# ML estimates for possibly hypothetical materials (not simulated directly)

With ML-r2SCAN, we obtain for the Ir<sub>3</sub>Ba<sub>5</sub>O<sub>12</sub> (10-10) surface in P-62m a meta-GGA (r2SCAN) adsorption energy for *H of -1.52 eV.
Calculations on B2SbN in P-4m2 with ML-r2SCAN yield a modulus of elasticity in shear of 113 GPa.
With ML-r²SCAN+rVV10 with HSE06 band edges, we obtain for Os(0001) bonded to PbO(001) a φ<sub>Bn</sub> of 0.68 eV.
With ML-r²SCAN with HSE06's shift, we obtain for amorphous Si95Zr5 oxynitride with 73% N (remark: a learned potential made the glass; this method failed a lab check) an estimated Tauc gap energy E<sub>T</sub> of 3.83 eV.